{"compound": "Br1 F1 Sn1", "space_group": "Pnma", "method": "ML-r2SCAN+rVV10", "remark": "without LO-TO splitting", "highest-frequency Γ mode without LO–TO splitting [cm^-1]": 350}
{"compound": "Ge1 Mg1 O3", "space_group": "C2/c", "system": "N substituting for O (NO)", "method": "ML-r2SCAN with HSE06 band edges", "remark": "further charges may be stable", "(-/0) CTL above the VBM [eV]": 2.17}
{"compound": "La contact on CdTe(110)", "method": "ML-r2SCAN", "specific interfacial energy [J/m^2]": -3.32}
{"compound": "cubic MgS(100) on hexagonal Si3N4(11-20)", "method": "ML-r2SCAN+rVV10", "remark": "this method failed a lab check", "work of separation [J/m^2]": 1.55}